Surrogate-model predictions

## NiSi2 [Fm-3m], Mn substituting Si and migrating via a Si vacancy, fluorite-type
ML-estimated r2SCAN results
migration enthalpy: 2.04 eV

## wurtzite ZnO, substitutional As on the O sublattice diffusing with a O vacancy with charge +1
ML-predicted HSE06 results
migration barrier: 1.95 eV

## SiC [P63mc], Ca migration by the interstitial mechanism, 4H, charge +2
ML-r2SCAN results
migration energy: 2.22 eV

## CoSi2 [Fm-3m], Li migration by the vacancy mechanism, fluorite-type, on Si's site, paired with a vacancy of Si
ML-estimated r2SCAN results
energy barrier for diffusion (excluding formation): 1.53 eV

## fluorite-type calcium difluoride, interstitial vanadium diffusion, +2 charge state
ML-DFT-r2SCAN results
migration barrier: 2.06 eV

## rock-salt MgO, Ni interstitial with charge +1
surrogate r2SCAN results
long-range migration barrier: 0.29 eV

## rutile SnO2, S_O + V_O complex [0]
estimated r2SCAN results
migration barrier: 2.97 eV

## HfO2 [Pca21], 0 state of substitutional Fe on the Hf sublattice diffusing with a Hf vacancy, polar orthorhombic
ML-r2SCAN results
migration barrier: 2.75 eV

## GaAs [F-43m], -1 state of C_As + V_As complex, zinc-blende
ML-estimated HSE06 results
migration energy: 2.32 eV

## orthorhombic Si2N2O, substitutional C on the N sublattice diffusing with a N vacancy, q = +2
ML-estimated r2SCAN results
migration barrier: 3.99 eV

## MoS2 [P63/mmc], Ca interstitial, q = +2, bulk 2H
ML-HSE06 results
migration energy: 1.33 eV

## GaP [F-43m], +4 state of mobile interstitial Zr, zinc-blende
ML-estimated HSE06 results
activation energy for migration: 1.94 eV

## ZrO2 [P21/c], B migration by the interstitial mechanism, monoclinic, charge -1
ML-HSE06 results
diffusion barrier: 1.8 eV

## Al2O3 [R-3c], Co migration by the interstitial mechanism, corundum, charge 0
ML-predicted r2SCAN results
migration barrier: 1.71 eV

## BeO, interstitial Re with charge +1, wurtzite
ML-estimated r2SCAN results
migration energy: 2.11 eV

## C [Fd-3m], vacancy-mediated Mn diffusion, diamond-cubic, on C's site, paired with a vacancy of C, charge +2
estimated HSE06 results
diffusion barrier: 7.99 eV

## AlAs [F-43m], interstitial La diffusion, zinc-blende, charge +3
ML-HSE06 results
diffusion barrier: 1.63 eV

## Sc2O3 [Ia-3], Mn migration by the interstitial mechanism, bixbyite, charge +2
ML-predicted r2SCAN results
hopping barrier for long-range diffusion: 0.96 eV

## In2O3, interstitial Co atom in the +1 charge state, bixbyite
estimated r2SCAN results
long-range migration barrier: 0.83 eV

## Cu [Fm-3m], tellurium hopping via vacancies, fcc, on Cu's site, paired with a vacancy of Cu
estimated r2SCAN results
migration enthalpy: 0.85 eV

## Y2O3, +1 state of interstitial Na, bixbyite
estimated r2SCAN results
migration barrier: 1.43 eV

## WSe2 [P63/mmc], S interstitial [0], bulk 2H
estimated HSE06 results
migration barrier: 1.08 eV

## HfSiO4 [I41/amd], Pd_int carrying total charge +1, zircon-type
ML-predicted r2SCAN results
migration barrier: 0.47 eV

## TaC, Zr on C moving with a neighbouring V_C, rock-salt
estimated r2SCAN results
energy barrier for diffusion (excluding formation): 4.5 eV

## Si, substitutional Co on the Si sublattice diffusing with a Si vacancy, q = +1, diamond-cubic
ML-estimated r2SCAN results
migration barrier: 1.37 eV

## SiO2 [P3221], 0 state of the interstitial N atom, α-quartz
surrogate r2SCAN results
rate-limiting migration barrier: 1.36 eV

## Nb, substitutional Ru on the Nb sublattice diffusing with a Nb vacancy, bcc
surrogate r2SCAN results
migration barrier: 1.57 eV

## zircon, ZrSiO4, 0 state of diffusing S interstitials
ML-estimated r2SCAN results
kinetic barrier to long-range diffusion: 0.48 eV

## zinc-blende InP, interstitially diffusing Ni with charge 0
ML-estimated HSE06 results
migration barrier: 0.72 eV

## TiN [Fm-3m], N-site Co with an adjacent N vacancy, rock-salt
surrogate r2SCAN results
kinetic barrier to long-range diffusion: 3.57 eV

## TiO2, mobile interstitial As [-1], rutile
ML-estimated r2SCAN results
kinetic barrier to long-range diffusion: 0.8 eV

## SiGe [F-43m], interstitial Au atoms, q = 0, ordered zinc-blende
surrogate HSE06 results
migration energy: 0.52 eV